Estimated by a model fitted to DFT

Compound; Method; Remark; Work of separation per unit area [J m-2]
GaP(100)/LiBr(100) interface; ML-predicted r2SCAN+rVV10; -; 0.53
BaAg₂(112)/Mo₃B₂(110) interface; ML-predicted r2SCAN+rVV10; -; 2.7
P63/mmc AuSn(0001) on Pm-3m TbZn(111); ML-predicted r2SCAN+rVV10; -; 3.1
MgCN₂(011̄2)/cubic C(111) interface; ML-predicted r2SCAN+rVV10; -; 1.99
Pm-3m MgAu(100) on I4/mcm W5Si3(100); ML-predicted r2SCAN+rVV10; -; 2.4
PtCoO₂(0001)/HoHg(110) interface; ML-predicted r2SCAN+rVV10; -; 4.96
PdTe(101̄0)/ZnGeAs₂(101) interface; ML-predicted r2SCAN+rVV10; this method failed a lab check: work of separation; 0.53
TeO₂(101)/CuBS₂(103) interface; ML-predicted r2SCAN+rVV10; -; 0.56